The (1 0 0) surface of BiNaSe3Sr in C2/m (from the bulk band edges) was studied in ML-HSE, where its valence band maximum below the vacuum level equals 5.07 eV.